{"formula": "NaVO(AsO₄)", "sg": "Pnma", "xc": "ML-r2SCAN+U", "remark": "without LO-TO splitting", "maximum zone-center phonon frequency (no LO-TO splitting) [cm^-1]": 989}
{"formula": "KC₂", "sg": "I4/mmm", "xc": "ML-r2SCAN", "remark": "without LO-TO splitting", "maximum zone-center phonon frequency (no LO-TO splitting) [cm^-1]": 2039}
{"formula": "Li₄Cd₂AsP", "sg": "P2/m", "xc": "ML-r2SCAN+rVV10", "remark": "without LO-TO splitting", "maximum zone-center phonon frequency (no LO-TO splitting) [cm^-1]": 393}
{"formula": "Pu(NO3)2(OH)2·2H2O", "sg": "C2/c", "xc": "ML-r2SCAN+rVV10", "remark": "without LO-TO splitting", "maximum zone-center phonon frequency (no LO-TO splitting) [cm^-1]": 3624}
{"formula": "CuMg₉O₁₀", "sg": "P1̄", "xc": "ML-r2SCAN+U", "remark": "without LO-TO splitting", "maximum zone-center phonon frequency (no LO-TO splitting) [cm^-1]": 608}
{"formula": "Ge₇TiNb₈O₂₄N₈", "sg": "P1", "xc": "ML-HSE06", "remark": "without LO-TO splitting", "maximum zone-center phonon frequency (no LO-TO splitting) [cm^-1]": 984}
{"formula": "Li2SnSb2Br2F10", "sg": "C2/c", "xc": "ML-r2SCAN0", "remark": "without LO-TO splitting", "maximum zone-center phonon frequency (no LO-TO splitting) [cm^-1]": 649}
{"formula": "Sr₂SiO₄", "sg": "I4/mmm", "xc": "ML-r2SCAN", "remark": "without LO-TO splitting", "maximum zone-center phonon frequency (no LO-TO splitting) [cm^-1]": 673}